Approximate values from a learned model.

HfWNi (Pnma, orthorhombic) by ML-r2SCAN -> free-carrier plasma frequency 3.05 eV
SrSc4Pt (Cmmm) by ML-r2SCAN -> free-carrier plasma frequency 2.16 eV
TiAl(101)–MoN(0001) interface by ML-r2SCAN+rVV10 (remark: this method failed a lab check) -> interfacial cleavage energy 4.80 J/m²
MgInAlS4(100) surface (I-4, tetragonal) by ML-r2SCAN -> E_surf 0.64 J/m²
WFe2P12 (Pbcn, orthorhombic) by ML-r2SCAN -> shear modulus μ 134 GPa
Y5Mg5Ag4Pt2 (Cmmm, orthorhombic) by ML-r2SCAN -> r2SCAN plasma frequency 3.50 eV
VCu4Nb8 (I4/mmm) by ML-r2SCAN, quasi-harmonic to first order -> average linear CTE at 300 K (r2SCAN) 8.2 ppm/K
Sn2OBr2 (C2/m) by ML-GW (G0W0@r2SCAN) -> estimated electronic band gap 3.03 eV
KTaSi2O7 (P4bm, tetragonal) by ML-r2SCAN -> estimated electronic band gap 4.72 eV
Dy3CoWO6S3 (P63/m, hexagonal) by ML-r2SCAN -> electron effective mass 2.58 m_e
NaCu3AlTaO6(11-20) surface (P312, trigonal) by ML-r2SCAN -> VBM depth below vacuum 4.61 eV
ZrO2 (Pbca, orthorhombic), substitutional cobalt impurity at the zirconium site by ML-r2SCAN with HSE06 band edges (remark: further charges may be stable) -> (0/-) CTL above the VBM 1.50 eV
amorphous SiO2-La2O3-TiO2 (molar ratio 67.9:25.8:6.3) by ML-HSE06 (remark: a learned potential made the glass) -> estimated E_gap (incl. tail states) 5.25 eV
Ti2W2Au2C3(11-20) surface (P-3m1, trigonal) by ML-RPBE -> E_ads(N) from RPBE -1.24 eV
Cu2BeSnS4(121) surface (I-4, tetragonal), from the bulk band edges by ML-r2SCAN+rVV10 -> VBM depth below vacuum 5.54 eV
AgAlTe2 (Pmc21, orthorhombic) by ML-r2SCAN -> hole effective mass 0.52 m_e